| crystal | space group | theory | result |
|---|---|---|---|
| TiIrZn | P3̄m1 | ML-r2SCAN | energy of formation -0.67 eV/atom |
| InGaSe₃S₂(010) slab | Cc | ML-r2SCAN+rVV10 | surface energy 0.43 J/m2 |
| Pu3Mn4Au4 | P2/m | ML-r2SCAN | estimated band gap 0.00 eV |
| NiScAlS₄ | P4₁22 | ML-r2SCAN+rVV10 | estimated band gap 1.18 eV |